Estimates from a network trained on simulations for known or invented materials (not first-principles results).

tetragonal Dy2CrGa11Co4 (P422)
functional: ML-r2SCAN, quasi-harmonic to first order
r2SCAN-calculated average linear thermal expansivity at T = 300 K: 13.6 ppm/K

Al0.3125Ga0.6875As0.375Sb0.625–In0.125Al0.875P0.75Sb0.25 heterointerface (substrate: MgS(001))
functional: ML-HSE06+SOC
remark: this method failed a lab check
valence band step from In0.125Al0.875P0.75Sb0.25 to Al0.3125Ga0.6875As0.375Sb0.625: 0.86 eV